Calculated results with some random noise added

crystal	space group	system	theory	[0 0 1] migration barrier [eV]
rutile stannic oxide	P42/mnm	diffusion of interstitial B, charge state +3	approximate HSE	1.07